Estimates, from a fitted model

For each compound: ML-estimated high-frequency dielectric constant; ML-estimated Debye temperature [kelvins]; ML-estimated bandgap [electron volts]; ML-estimated formation enthalpy [eV/atom]; ML-estimated point of fusion [K]
TaI₅ (P1̄, no. 2) = 6.5 99.8 1.33 -0.47 651
Sb1.03Se1.9S0.1 = 14 171 1.24 -0.21 797
Fe₁.₈₃Ti₀.₁₇O₃ = 6.2 572 2.13 -1.85 1698
Bi₂NiO₄ = 5.4 252 2.48 -1.27 1324
NdTi3Fe3CoO12 = 5.5 531 1.38 -2.61 1638
Rb₃YBr₆ (Fm3̄m, no. 225) = 2.6 131 5.26 -2.13 1020
InN0.85As0.15 = 8 345 0.58 -0.08 1441
ZrPCl (R-3m) = 7.2 274 1.42 -1.70 1339
SrVBiO5 = 4.2 298 2.83 -2.41 1350
NdPbF7 = 2.4 247 4.58 -3.02 996
Pb₀.₃₇Sn₀.₆₃Te = 42 189 0.09 -0.33 1085
CsSnBiSe₄ = 7.7 139 1.23 -0.66 909
Li₂CeBr₆ = 3.3 166 3.09 -1.89 765
Si₀.₉₄Ge₀.₀₆O₂ = 2.4 566 8.08 -3.07 1415
CdBi0.16Sb1.84Te4 = 30 163 0.40 -0.23 825
MnBi0.21Sb1.79Te4 = 30 165 0.18 -0.25 892
Cd5In2S10Si = 5.5 225 2.59 -0.78 1316
Cu₀.₄₃In₀.₅₇Cr₂Se₄ = 10 248 0.90 -0.68 1371
Ru0.85Rh0.15S1.97 = 14 522 1.21 -0.66 1704
FeP3 = 18 659 0.37 -0.41 1472
ZnAg₂SnTe₄ = 10 172 0.78 -0.25 964
K₄Be₃Pd₂S₇ = 4.4 267 1.81 -1.14 1119
BaLa₂Fe₂O₇ = 5.2 418 2.33 -2.91 1952
CuWSe₄ (P1̄, no. 2) = 10 191 0.88 -0.34 1006